Estimated by a model fitted to DFT

Task: estimate the ML-estimated HSE06 result for B on Si's site next to interstitial Cr in α-quartz SiO2 (P3221) (remark: shallow levels aren't counted).
Answer: E(0/-1) - E$_{VBM}$ 6.2 eV

Task: estimate the estimated HSE06 result for diffusion of oxygen-site gallium via oxygen vacancies in YAG (Ia-3d, cubic) (garnet, 1- charge state).
Answer: migration barrier 3.26 eV

Task: estimate the surrogate HSE06 result for a pair made of zirconium-site iron and zirconium-site silicon in monoclinic zirconia.
Answer: E$_b$ (> 0 is attractive) for (Fe$_{\mathrm{Zr}}$-Si$_{\mathrm{Zr}}$)$^{+2}$ formed from Fe$_{\mathrm{Zr}}^{+1}$ + Si$_{\mathrm{Zr}}^{+1}$ 0.16 eV

Q: What does surrogate HSE06 give for a pair made of nitrogen-site sulfur and interstitial lithium in gallium nitride?
A: The E$_b$ (> 0 is attractive) for (S$_{\mathrm{N}}$-Li$_{\mathrm{i}}$)$^{+2}$ formed from S$_{\mathrm{N}}^{+1}$ + Li$_{\mathrm{i}}^{+1}$ is -0.42 eV.

Q: What does ML-HSE06 give for interstitial Cr next to interstitial H in zinc-blende GaSb (F-43m) (remark: shallow levels aren't counted)?
A: The E(+1/0) - E$_{VBM}$ is 0.47 eV.

Task: estimate the ML-estimated HSE06 result for diffusion of aluminum-site antimony via aluminum vacancies in alumina (C2/m, monoclinic) (θ-phase, 1- charge state).
Answer: migration barrier 3.07 eV

Q: What does surrogate HSE06 give for vanadium migration by the interstitial mechanism in HfO2 (P21/c) (monoclinic, charge +3)?
A: The migration barrier is 2.64 eV.

Q: What does ML-estimated HSE06 give for Mg on Mo's site next to O on S's site in 2H-MoS2 (P63/mmc)?
A: The E$_b$ (> 0 is attractive) for (Mg$_{\mathrm{Mo}}$-O$_{\mathrm{S}}$)$^{0}$ formed from Mg$_{\mathrm{Mo}}^{0}$ + O$_{\mathrm{S}}^{0}$ is 0.86 eV.

Task: estimate the ML-predicted HSE06 result for Ag on Mg's site next to interstitial O in MgO (Fm-3m).
Answer: E$_b$ (> 0 is attractive) for (Ag$_{\mathrm{Mg}}$-O$_{\mathrm{i}}$)$^{0}$ formed from Ag$_{\mathrm{Mg}}^{0}$ + O$_{\mathrm{i}}^{0}$ 0.29 eV

Q: What does estimated HSE06 give for a pair made of a carbon interstitial and interstitial lithium in carbon (Fd-3m, cubic) (remark: shallow levels aren't counted)?
A: The E(0/-1) - E$_{VBM}$ is 3.43 eV.